These calculated values have been blurred a little, so none is exact

[approximate HSE] monoclinic hafnium(IV) oxide, S atom occupying an O lattice site (SO): (2+/0) CTL below the CBM = 3.8 eV